Estimates for ideal, clean interfaces

{"compound": "ZrSi (010) grown on HfSe₃ (101)", "method": "ML-estimated r²SCAN+rVV10", "remark": "this method failed a lab check: work of separation", "interfacial work of separation [J/m2]": 1.2}
{"compound": "PrH₂ (110) grown on ZrSe₃ (001)", "method": "ML-estimated r²SCAN+rVV10", "remark": "this method failed a lab check: work of separation", "interfacial work of separation [J/m2]": 1.4}
{"compound": "Immm K2PtS2(011) on Fm-3m LiI(100)", "method": "ML-estimated r²SCAN+rVV10", "interfacial work of separation [J/m2]": 0.2}
{"compound": "Ga (010)/NaCl (001) stack", "method": "ML-estimated r²SCAN+rVV10", "remark": "this method failed a lab check: a work of adhesion's change between two substrates", "interfacial work of separation [J/m2]": 0.3}
{"compound": "Na₂S₅ (110) grown on cubic CuI (110)", "method": "ML-estimated r²SCAN+rVV10", "interfacial work of separation [J/m2]": 0.4}
{"compound": "SrNb₄O₆ (001) grown on LaSn₃ (100)", "method": "ML-estimated r²SCAN+rVV10", "interfacial work of separation [J/m2]": 1.2}
{"compound": "Pm-3m VIr3(100) on I4/mcm Cr5B3(101)", "method": "ML-estimated r²SCAN+rVV10", "interfacial work of separation [J/m2]": 6.3}
{"compound": "cubic CdS (110) grown on CdSnP₂ (110)", "method": "ML-estimated r²SCAN+rVV10", "interfacial work of separation [J/m2]": 1.3}